Surrogate-model predictions

ML-r2SCAN+rVV10 gives Pd(110)/1L GeSe a rigid work of separation of 3.5 J m⁻². ML-r2SCAN+rVV10 predicts that IrO2(110)/1L SnS has a rigid work of separation of 2.6 J m⁻². ML-r2SCAN+rVV10 gives monolayer PdS2 on IrTe2 a rigid work of separation of 0.3 J m⁻². ML-r2SCAN+rVV10 gives NbN(100)/1L SnSe2 a rigid work of separation of 2.3 J m⁻². ML-r2SCAN+rVV10 gives TiN(100)/1L GaSe a rigid work of separation of 0.6 J m⁻². ML-r2SCAN+rVV10 gives Ru(11-20)/1L GaTe a rigid work of separation of 2.3 J m⁻². ML-r2SCAN+rVV10 predicts that TiN(100)/1L PdSe2 has a rigid work of separation of 1.4 J m⁻². ML-r2SCAN+rVV10 predicts that Ru(10-11)/1L BiOBr has a rigid work of separation of 0.6 J m⁻². ML-r2SCAN+rVV10 predicts that WSi2(110)/1L HfS2 has a rigid work of separation of 0.8 J m⁻². ML-r2SCAN+rVV10 gives Ti(0001)/1L α-In2Se3 (octahedral In down) a rigid work of separation of 6.5 J m⁻². ML-r2SCAN+rVV10 predicts that monolayer WS2 on CoSi2(111) has a rigid work of separation of 0.4 J m⁻². ML-r2SCAN+rVV10 gives monolayer HfSe2 on Co(0001) a rigid work of separation of 1.0 J m⁻². ML-r2SCAN+rVV10 predicts that Pd(100)/1L ZrNCl has a rigid work of separation of 0.6 J m⁻². ML-r2SCAN+rVV10 gives TiC(100)/1L GaSe a rigid work of separation of 0.4 J m⁻². ML-r2SCAN+rVV10 gives HfN(100)/1L antimonene a rigid work of separation of 1.8 J m⁻². ML-r2SCAN+rVV10 gives As(0001)/1L ZrNCl a rigid work of separation of 0.2 J m⁻².